crystal	space group	functional	result
Sr2ClAg3Ga4	P-4m2	ML-r2SCAN meta-GGA	minimum plasma energy ħω_p 2.82 eV
Rb2TlSbCl6	R3	ML-r2SCAN shifted to the HSE06 gap + SOC	Abbe value 9.5